Estimates for ideal, clean interfaces

Crystal & Method & Remark & Work of separation [J/m²] \\
\hline
MnPd (001) [P4/mmm] deposited on RbO (001) [Immm] & ML-r2SCAN+rVV10 & this method failed a lab check: work of separation & 0.45 \\
GaGeTe (0001) [R-3m] deposited on BaS$_3$ (101) [P-42$_1$m] & ML-r2SCAN+rVV10 & - & 0.28 \\
Fm-3m NiSi2(111) on Fm-3m Au(111) & ML-r2SCAN+rVV10 & - & 2.32 \\
Fm-3m Yb(100) on I-42d CuInSe2(101) & ML-r2SCAN+rVV10 & this method failed a lab check: work of separation & 1.97 \\